Machine-learned estimates follow: all values approximate what the named method would give, and none is a calculation or measurement. Some random noise has been added.

The ML-predicted r2SCAN+rVV10 value of the work of separation (relaxed, with the impurity staying on whichever surface gives the lower energy) for Tl(0001)/B-ended W2B(001) (CuAl2 structure) with 0.42 ML of F between film and substrate (remark: this method has passed no lab check, and failed one on pairs that react) is 1.3 J/m².
When the nearest-neighbour configuration of the Zr interstitial and Be occupying one Si site in Si is treated with ML-predicted HSE06, the binding energy (cost of moving the two defects far apart, all species neutral) is 2.42 eV.
Here the neutral binding energy (referenced to the two isolated neutral defects, positive if pairing is favoured) for Ti substituting for Si next to an interstitial Na atom in silicon is given by ML-predicted HSE06 as 0.90 eV.
At the ML-predicted r2SCAN+rVV10 level, the separation energy per unit area (after relaxation, impurity kept on the side that minimizes the energy) for the NiAl(110)/rutile-type MgF2(100) interface after the addition of Al at an areal density of 6.4 nm^-2 (remark: this method failed a lab check: a work of adhesion's change between two substrates) is 0.64 J/m².
ML-predicted HSE06 predicts the total binding energy (neutral cluster relative to all its separate neutral parts, positive if bound) for the vacancy-dopant cluster InAs3V in silicon to be 7.0 eV.
In the case of the nearest-neighbour configuration of Mg occupying one Zn site and one Co atom in an interstitial position in ZnTe, the pair binding strength (energy by which the neutral pair lies below its separate neutral constituents) from ML-predicted HSE06 is about 0.9 eV.
ML-predicted HSE06 predicts the pair binding energy for Ag occupying one Si site immediately neighbouring a single Zr atom replacing Si in α-quartz SiO2 (remark: all defects neutral) to be 0.2 eV.
The ML-predicted r2SCAN number for the segregation energy (dopant energy at the best interface site minus that inside the semiconductor) of interstitial B at the interface that Si(111) forms with Cd (hcp) (remark: an idealized interface) is -2.14 eV.
The ML-predicted HSE06 value of the binding energy (neutral pair relative to its separate neutral parts, positive if bound) for one N atom in place of a host O atom adjacent to interstitial Al in α-Al2O3 is about 7.0 eV.
The value we adopt for the ML-predicted HSE06 defect binding energy (pair and separate parts all uncharged, positive means bound) of the first-neighbour pair formed by a single Ru interstitial and W at a site normally held by Si in Si (Fd-3m) is 2.14 eV.
